# ML estimates

ML-r2SCAN+rVV10 shifted to the HSE06 gap run on Rb2Na2HgSb2 (space group R-3m) finished: onset of direct absorption at 10 per μm = 2.23 eV
ML-r2SCAN+U shifted to the HSE06 gap run on VCaP2O7 (space group P-1) finished: onset of direct absorption at 10 per μm = 7.60 eV
ML-r2SCAN+rVV10 shifted to the HSE06 gap run on C11H9NO2S (space group P-1) finished: onset of direct absorption at 10 per μm = 4.06 eV
ML-r2SCAN shifted to the HSE06 gap run on Rb2AuIF8 (space group Immm) finished: onset of direct absorption at 10 per μm = 5.75 eV
ML-r2SCAN shifted to the HSE06 gap run on Na3Sr4S3F9 (space group Fm-3m) finished: onset of direct absorption at 10 per μm = 5.21 eV
ML-r2SCAN+rVV10 shifted to the HSE06 gap run on C9H12Br2O3S (space group P-1) finished: onset of direct absorption at 10 per μm = 5.18 eV
ML-r2SCAN+rVV10 shifted to the HSE06 gap run on TiC2N6H12F6 (space group C2/m) finished: onset of direct absorption at 10 per μm = 5.26 eV
ML-r2SCAN+rVV10 shifted to the HSE06 gap run on CaK2Br2Cl2 (space group I4/mmm) finished: onset of direct absorption at 10 per μm = 6.65 eV